Estimated by a model fitted to DFT

estimated HSE06 run on monoclinic HfO2, Ta_Hf-Ti_Hf pair (remark: shallow levels aren't counted) finished: energy of the 0/-1 transition above the valence band top = 4.78 eV